Machine-learning estimates, not calculations

Q: What does estimated HSE06 hybrid DFT give for C on Be's site next to interstitial Cu in wurtzite BeO (P63mc)?
A: The binding energy (positive if they attract) (between neutral defects) is 3.17 eV.

Task: estimate the ML-HSE06 hybrid DFT result for the P–Mn complex (P(Si)–Mn(i)) in diamond cubic silicon (Fd-3m).
Answer: binding energy (positive if they attract) (P_Si(+1) + Mn_i(+1) → P_Si–Mn_i(+2)) -0.32 eV

Q: What does estimated HSE06 hybrid DFT give for the C–N complex (C(i)–N(i)) in HZO (Pc) (ordered alloy structure)?
A: The binding energy (positive if they attract) (C_i(+4) + N_i(+2) → C_i–N_i(+6)) is -0.85 eV.

Q: What does surrogate HSE06 hybrid DFT give for the I–H complex (I(O)–H(i)) in monoclinic gallium oxide?
A: The binding energy (positive if they attract) (I_O(+2) + H_i(+1) → I_O–H_i(+3)) is -0.58 eV.

Q: What does ML-estimated HSE06 hybrid DFT give for the Ti–vacancy complex (Ti(La)–V(O)) in A-lanthanum oxide?
A: The binding energy (positive if they attract) (between neutral defects) is 0.22 eV.

Task: estimate the ML-predicted HSE06 hybrid DFT result for the O–Fe complex (O(Si)–Fe(i)) in zinc blende SiGe (ordered alloy structure).
Answer: binding energy (positive if they attract) (O_Si(0) + Fe_i(0) → O_Si–Fe_i(0)) 0.98 eV

Q: What does ML-estimated HSE06 hybrid DFT give for the Ga–Hf complex (Ga(N)–Hf(Ga)) in wurtzite gallium nitride?
A: The binding energy (positive if they attract) (Ga_N(-2) + Hf_Ga(+1) → Ga_N–Hf_Ga(-1)) is 1.3 eV.

Q: What does estimated HSE06 hybrid DFT give for Cd on C's site next to Ti on Si's site in 4H-SiC (P63mc)?
A: The binding energy (positive if they attract) (Cd_C(-1) + Ti_Si(0) → Cd_C–Ti_Si(-1)) is 0.94 eV.

Q: What does ML-estimated HSE06 hybrid DFT give for the Na–vacancy complex (Na(Hf)–V(O)) in monoclinic hafnium oxide (P21/c)?
A: The binding energy (positive if they attract) (Na_Hf(-1) + v_O(+2) → Na_Hf–v_O(+1)) is 1.58 eV.

Q: What does surrogate HSE06 hybrid DFT give for Cl on O's site next to interstitial vanadium (V, which isn't a vacancy) in Cu2O (Pn-3m)?
A: The binding energy (positive if they attract) (Cl_O(-1) + vanadium_i(0) → Cl_O–vanadium_i(-1)) is 0.42 eV.

Q: What does ML-HSE06 hybrid DFT give for the Y–vacancy complex (Y(Ga)–V(P)) in 3C-gallium phosphide?
A: The binding energy (positive if they attract) (Fermi level at mid-gap) is 0.88 eV.

Task: estimate the ML-HSE06 hybrid DFT result for the Cl–S complex (Cl(N)–S(N)) in wurtzite aluminum nitride (P63mc).
Answer: binding energy (positive if they attract) (Cl_N(0) + S_N(0) → Cl_N–S_N(0)) 0.24 eV

Task: estimate the ML-HSE06 hybrid DFT result for a defect pair of a Cu-for-B substitution and a N-site vacancy in boron nitride (No. 216).
Answer: binding energy (positive if they attract) (Cu_B(0) + v_N(+2) → Cu_B–v_N(+2)) 3.93 eV

Q: What does ML-estimated HSE06 hybrid DFT give for the Ga–O complex (Ga(C)–O(C)) in carbon (Fd-3m)?
A: The binding energy (positive if they attract) (Ga_C(0) + O_C(+1) → Ga_C–O_C(+1)) is 4.54 eV.

Q: What does surrogate HSE06 hybrid DFT give for the Ga–Ge complex (Ga(As)–Ge(Ga)) in zinc blende gallium arsenide (F-43m)?
A: The binding energy (positive if they attract) (Fermi level at mid-gap) is 1.12 eV.

Task: estimate the ML-estimated HSE06 hybrid DFT result for the C–P complex (C(Al)–P(Al)) in alpha-alumina.
Answer: binding energy (positive if they attract) (C_Al(0) + P_Al(0) → C_Al–P_Al(0)) 2.81 eV

Q: What does estimated HSE06 hybrid DFT give for the Ag–As complex (Ag(Zn)–As(O)) in B4 zinc oxide?
A: The binding energy (positive if they attract) (Ag_Zn(-1) + As_O(-1) → Ag_Zn–As_O(-2)) is -0.37 eV.

Task: estimate the surrogate HSE06 hybrid DFT result for the As–Te complex (As(Ge)–Te(Ge)) in germanium-I.
Answer: binding energy (positive if they attract) (between neutral defects) 0.29 eV

Task: estimate the estimated HSE06 hybrid DFT result for the Si–vacancy complex (Si(Ga)–V(O)) in IGZO (P2/m) (ordered alloy structure).
Answer: binding energy (positive if they attract) (Si_Ga(+1) + v_O(+2) → Si_Ga–v_O(+3)) -0.58 eV

Task: estimate the ML-predicted HSE06 hybrid DFT result for the Ti–Mn complex (Ti(Zr)–Mn(i)) in baddeleyite (zirconia).
Answer: binding energy (positive if they attract) (Ti_Zr(-1) + Mn_i(-1) → Ti_Zr–Mn_i(-2)) 0.24 eV

Q: What does ML-HSE06 hybrid DFT give for C on Si's site next to C on Si's site in β-Si3N4 (P63/m)?
A: The binding energy (positive if they attract) (C_Si(-1) + C_Si(0) → C_Si–C_Si(-1)) is 1.15 eV.

Task: estimate the estimated HSE06 hybrid DFT result for the Ca–H complex (Ca(In)–H(i)) in bixbyite indium oxide.
Answer: binding energy (positive if they attract) (Ca_In(-1) + H_i(+1) → Ca_In–H_i(0)) 0.74 eV

Task: estimate the surrogate HSE06 hybrid DFT result for the O–Sn complex (O(S)–Sn(Mo)) in 2H-molybdenum disulfide.
Answer: binding energy (positive if they attract) (Fermi level at mid-gap) 0.29 eV

Q: What does ML-HSE06 hybrid DFT give for the S–Cu complex (S(Te)–Cu(i)) in sphalerite zinc telluride?
A: The binding energy (positive if they attract) (between neutral defects) is 0.27 eV.